Gd2V4Si2Pd2O17 (space group P1)
functional: ML-DFT-r2SCAN
widest phonon gap: 69 cm-1

AlAsS4 (space group I222)
functional: ML-r²SCAN+rVV10
widest phonon gap: 40 cm-1

Th3Bi4 (space group I-43d)
functional: ML-r²SCAN+rVV10
widest phonon gap: 0 cm-1

MoEuS₄ (space group I4₁/a, #88)
functional: ML-DFT-r2SCAN
widest phonon gap: 139 cm-1

GeS₂ (space group Fd3̄m, #227)
functional: ML-DFT-r2SCAN
widest phonon gap: 5 cm-1

Gd₂Y (space group Fm3̄m, #225)
functional: ML-DFT-r2SCAN
widest phonon gap: 4 cm-1

Sc₄N₂S₃ (space group C2/m, #12)
functional: ML-DFT-r2SCAN
widest phonon gap: 57 cm-1

V₇Y₈PO₂₄ (space group C2/c, #15)
functional: ML-r²SCAN+U
widest phonon gap: 27 cm-1

Ca2LaCu2GaO7 (space group Ima2)
functional: ML-DFT-r2SCAN
widest phonon gap: 7 cm-1

Ta₂Bi₂BaO₉ (space group Cmc2₁, #36)
functional: ML-DFT-r2SCAN
widest phonon gap: 29 cm-1

MnIr7 (space group Fm-3m)
functional: ML-DFT-r2SCAN
widest phonon gap: 3 cm-1

Au2SbTe3 (space group Cc)
functional: ML-r²SCAN+rVV10
widest phonon gap: 12 cm-1